Predictions of a model fitted to DFT for materials that may not exist (not calculations).

[ML-DFT-r2SCAN] tantalum platinum carbide Ta2PtC in R-3m: single-crystal elastic constant C33 = 446 GPa
[ML-DFT-r2SCAN] Ti4CrCo in I422: single-crystal elastic constant C33 = 186 GPa
[ML-r2SCAN+U] manganese rhenium fluoride MnReF6 in P-1: single-crystal elastic constant C33 = 66 GPa
[ML-DFT-r2SCAN] AuC2N7O6 in P-1: single-crystal elastic constant C33 = 30 GPa
[ML-DFT-r2SCAN] fergusonite-type europium tantalate: single-crystal elastic constant C33 = 287 GPa
[ML-DFT-r2SCAN] intermetallic Ca6Ni2Rh in P4mm: single-crystal elastic constant C33 = 47 GPa
[ML-DFT-r2SCAN] Y3Pd2Ga3Ge in P-62m: single-crystal elastic constant C33 = 141 GPa
[ML-DFT-r2SCAN] Y3FeGe2Pt3 in R-3: single-crystal elastic constant C33 = 173 GPa
[ML-DFT-r2SCAN] intermetallic Ti2MoSc3 in Cmmm: single-crystal elastic constant C33 = 128 GPa
[ML-DFT-r2SCAN] sodium palladium silicide NaPd2Si in Pnma: single-crystal elastic constant C33 = 129 GPa
[ML-DFT-r2SCAN] intermetallic Y3NiSn3 in C2/m: single-crystal elastic constant C33 = 138 GPa
[ML-DFT-r2SCAN] Sr3BCNCl2 in Pnma: single-crystal elastic constant C33 = 70 GPa
[ML-DFT-r2SCAN] Nb5Pd4Ge4 in I4/m: single-crystal elastic constant C33 = 261 GPa
[ML-DFT-r2SCAN] Zr4MoC5 in R-3m: single-crystal elastic constant C33 = 472 GPa
[ML-r2SCAN+rVV10] sodium yttrium protactinium sulfide NaY2PaS6 in R3: single-crystal elastic constant C33 = 81 GPa
[ML-r2SCAN+rVV10] As6Se10S5 in Pbca: single-crystal elastic constant C33 = 23 GPa
[ML-DFT-r2SCAN] CaBa2B6O12 in P-1: single-crystal elastic constant C33 = 68 GPa
[ML-DFT-r2SCAN] NdRh2As2 in I4/mmm: single-crystal elastic constant C33 = 178 GPa
[ML-DFT-r2SCAN] platinum boride Pt3B4 in Immm: single-crystal elastic constant C33 = 355 GPa
[ML-DFT-r2SCAN] aluminum barium sulfide Al4BaS7 in Pc: single-crystal elastic constant C33 = 74 GPa
[ML-DFT-r2SCAN] intermetallic Sr2ZrAg2Al7 in I-4m2: single-crystal elastic constant C33 = 127 GPa
[ML-DFT-r2SCAN] Pd2Cu2Hf4Ca2O in P63/mmc: single-crystal elastic constant C33 = 139 GPa
[ML-DFT-r2SCAN] intermetallic Ti2Ni3Ru in P-3m1: single-crystal elastic constant C33 = 339 GPa
[ML-r2SCAN+U] yttrium cobalt fluoride YCo2F9 in C2: single-crystal elastic constant C33 = 94 GPa
[ML-DFT-r2SCAN] strontium zinc silicide Sr3Zn2Si4 in C2/m: single-crystal elastic constant C33 = 126 GPa
[ML-DFT-r2SCAN] Zr2MoGa in P4/mmm: single-crystal elastic constant C33 = 187 GPa
[ML-DFT-r2SCAN] Ti5Te3B in P63/mcm: single-crystal elastic constant C33 = 205 GPa
[ML-DFT-r2SCAN] gold ruthenium iridium silicide AuRuIrSi2 in I-4m2: single-crystal elastic constant C33 = 335 GPa
[ML-DFT-r2SCAN] intermetallic Ta3WMo2 in P4/mmm: single-crystal elastic constant C33 = 389 GPa
[ML-r2SCAN+U] titanium vanadium oxide TiVO4 in Cm: single-crystal elastic constant C33 = 289 GPa
[ML-DFT-r2SCAN] strontium calcium zinc fluoride SrCaZn2F8 in I-4: single-crystal elastic constant C33 = 104 GPa
[ML-DFT-r2SCAN] AsSb2Ga5 in I4/mmm: single-crystal elastic constant C33 = 107 GPa